Approximate values: calculated results with some random noise added.

What does approximate PBE0 give for the transition level ε(+1/0) measured from the VBM of the Ca_La–Hf_Al center in rhombohedral lanthanum aluminate (R-3c, no. 167)? 0.6 eV.
The table lists the approximate HSE06 transition level ε(+2/+1) measured from the VBM for the S_Si–Te_Si center in silicon-I as about 1.11 eV.
Approximate HSE06 puts the transition level ε(+1/0) measured from the VBM for the C_O–C_O center in ferroelectric orthorhombic hafnium oxide (remark: a level of C_O–C_O may be missing) at 2.76 eV.
Method: approximate PBE0; property: transition level ε(+1/0) measured from the VBM; structure: the Sr_Hf–Y_Hf center in ferroelectric orthorhombic hafnium oxide (remark: the host may rearrange around Sr_Hf–Y_Hf(+1)); value: 0.98 eV.
If you need the transition level ε(0/-1) measured from the VBM for the O_N–v_Al center in wurtzite aluminum nitride (P63mc, no. 186), approximate r2SCAN gives 1.36 eV.
According to approximate r2SCAN, the transition level ε(+1/0) measured from the VBM for the Cl_O–v_O center in cuprite cuprous oxide equals about 0.24 eV.
The value we adopt for the approximate HSE06 transition level ε(+1/0) measured from the VBM of the Ga_Si–O_i center in 4H-silicon carbide is about 0.70 eV.
The approximate r2SCAN prediction for the transition level ε(+1/0) measured from the VBM of Sc on Al's site next to a vacancy of Al in wurtzite AlN (P63mc) (remark: Sc_Al–v_Al can rearrange into a lower defect) is about 0.56 eV.
Result for the Ti_Zr–F_i center in monoclinic zirconia (P21/c, no. 14) (remark: the host may rearrange around Ti_Zr–F_i(0); Ti_Zr–F_i can rearrange into a lower defect), approximate PBE0 level, transition level ε(0/-1) measured from the VBM: about 2.2 eV.
Next is the Mo_In–v_In center in cubic indium oxide (remark: the host may rearrange around Mo_In–v_In(+3)), where approximate PBE0 puts the transition level ε(+3/0) measured from the VBM at about 2.0 eV.
Method: approximate HSE06; property: transition level ε(+2/+1) measured from the VBM; structure: the Ca_Zr–N_O center in m-zirconia; value: 1.70 eV.
For C on N's site next to C on Si's site in beta-Si3N4 (P63/m), the approximate PBE0 transition level ε(+3/+2) measured from the VBM is about 0.8 eV.
Estimated transition level ε(+1/0) measured from the VBM for the Y_Al–N_i center in 2H-aluminum nitride (approximate HSE06): about 1.2 eV.
The predicted transition level ε(+2/+1) measured from the VBM for the Cl_C–F_i center in 4H-silicon carbide, using approximate r2SCAN, is about 2.1 eV.
Density functional theory with approximate PBE0 puts the transition level ε(-2/-4) measured from the VBM for the Sr_Hf–Ta_Hf center in ferroelectric orthorhombic hafnium oxide (remark: some electrons of Sr_Hf–Ta_Hf(-4) may be the host's own) at about 5.6 eV.
Here the transition level ε(-1/-2) measured from the VBM for the Na_Ca–Na_Ca center in calcium fluoride (Fm-3m, no. 225) is given by approximate r2SCAN as 1.1 eV.
The approximate HSE06 prediction for the transition level ε(+2/+1) measured from the VBM of the Sc_Hf–Y_Hf center in monoclinic hafnium oxide (remark: the host may rearrange around Sc_Hf–Y_Hf(+2); the host may rearrange around Sc_Hf–Y_Hf(+1)) is about -0.01 eV.
